| Crystal | Symmetry | Case | Method | Remark | Result |
|---|---|---|---|---|---|
| Na₂S₂O₇ | No. 146 | migration of the O vacancy, ion charge: 2, path: the easiest | ML-HSE06 on a learned potential's paths | - | migration energy 0.49 eV |
| CdMgNiF₆ | No. 163 | - | ML-HSE06 | - | high-frequency dielectric constant ε∞ 2.26 |
| YN | No. 186 | Alᵢ, in the growth regime where the defect forms most readily | ML-r²SCAN with HSE06 band edges | further charges may be stable | formation energy with the Fermi level at midgap 1.84 eV |
| zirconium (0001)/diamond-type carbon (111) stack | - | - | ML-r²SCAN+rVV10 with HSE06 band edges | - | n-SBH 3.98 eV |
| Li3CeU2Se6 | C2/m | U and Ce on each other's sites, charge: 0 | ML-r²SCAN | - | defect formation energy E_form of a closely spaced antisite pair 0.74 eV |
| CaGaBO₄ | No. 148 | - | ML-r²SCAN, quasi-harmonic to first order | - | average linear CTE at 300 K (r2SCAN) 3.0 ppm/K |
| BaMg(O₂)₂ | No. 12 | (101̄) facet | ML-r²SCAN | - | E_vac − E_VBM 4.68 eV |
| Ni4CaZnSi8Ga4O28 | Cm | (11-1) surface | ML-r²SCAN | - | E_surf 1.13 J/m² |
| film of orthorhombic SrSn (010) on orthorhombic BiCuS₂ (001) | - | - | ML-r²SCAN+rVV10 with HSE06 band edges | this method failed a lab check | n-SBH -0.02 eV |
| Sb₂OTe₂ | No. 12 | - | ML-HSE06 | - | low-frequency dielectric constant 64.6 |
| Mg3Ga6As8 | Amm2 | - | ML-r²SCAN+rVV10 | - | direction-averaged phonon thermal conductivity of the isotopically pure crystal at 300 K from the Boltzmann transport equation with r2SCAN 9.4 W/(m K) |
| Ca2HfGeO6 | P4/mmm | (110) surface, from the bulk band edges | ML-HSE06 | - | E_vac − E_VBM 7.29 eV |
| film of a-GeZnO₃ on gallium nitride | - | - | ML-r²SCAN with hybrid band edges | a learned potential made the glass; this method failed a lab check | Ec(GeZnO₃) - Ec(GaN) 0.49 eV |
| Fe₃N₆Cl₄F₂ | No. 4 | (001) facet | an ML model of the study of adsorption in HSE06 (starting from r²SCAN+rVV10's structures) | - | CO adsorption energy (HSE06) -0.16 eV |
| Pt | - | dilute solid solution of strontium | ML-r²SCAN | - | solution energy referenced to the solute's elemental chemical potential -0.43 eV |
| AlRhZrO5 | P63mc | - | ML-r²SCAN | - | predicted energy gap 1.77 eV |
| AuPd₂Te₆ | No. 166 | - | ML-r²SCAN+rVV10 | - | heat of formation -0.22 eV/atom |
| ZnIn₂O₄ | No. 227 | F_O | ML-r²SCAN with HSE06 band edges | further charges may be stable | (+1/0) thermodynamic transition level above the valence band edge 2.91 eV |
| La₂O₃-Al₂O₃-TiO₂-ZrO₂ glass (molar ratio 50:19.5:22:8.5) | - | - | ML-r²SCAN with HSE06's shift | a learned potential made the glass; this method failed a lab check | predicted Tauc gap 4.82 eV |
| Pm-3m LaSn3(100) on Pnma BaCO3(001) | - | - | ML-r²SCAN+rVV10 with HSE06 band edges | this method failed a lab check | n-SBH 1.26 eV |
| BaRhGa₄ | No. 51 | migration of the Ba vacancy, path: the easiest | ML-r²SCAN on a learned potential's paths | - | migration energy 1.22 eV |
| FrAlMo₂O₈ | No. 29 | - | ML-GW (G0W0@r²SCAN) | - | predicted energy gap 7.13 eV |
| 1L-TiS₃ on a niobium carbide (100) electrode | - | - | ML-r²SCAN+rVV10 | - | unrelaxed interfacial cleavage energy 0.84 J/m² |
| tetragonal BaBi₄Ti₄O₁₅ | - | - | ML-r²SCAN | without LO-TO splitting | highest phonon wavenumber at q = 0 (without LO–TO splitting) 798 1/cm |
| Y₃GaIn₃ | No. 12 | - | ML-r²SCAN | - | heat of formation -0.63 eV/atom |
| Al₂O₃-Y₂O₃-TiO₂ glass (molar ratio 72.6:16:11.3) | - | - | ML-r²SCAN | a learned potential made the glass | formation energy per atom (ΔEf) -3.24 eV/atom |
| La₂Pm₃ScZn₆As₆O₆ | No. 99 | - | ML-HSE06 | - | high-frequency dielectric constant ε∞ 8.7 |
| Sr₂TeIr₃Si₄ | No. 115 | - | ML-r²SCAN | - | shear modulus G 43.3 GPa |
| SnBr₄ | No. 14 | Se_Br | an ML model of the study of a defect (r²SCAN+rVV10, against HSE06's band edges) | further charges may be stable | formation energy of the defect with the Fermi level at mid-gap, under growth conditions that favour it 1.26 eV |
| rhenium (0001)/yttrium disilicate (111) stack | - | - | ML-r²SCAN+rVV10 with HSE06 band edges | - | n-SBH 2.35 eV |
| Y₄ZnMn₃O₁₂ | No. 2 | - | ML-r²SCAN+U | - | average electron effective mass 1.20 m_0 |
| La₆Y₉Cu₆Ir₄Ru₂₀ | No. 143 | - | ML-r²SCAN | - | resistivity ρ at 300 K 93 micro-ohm cm |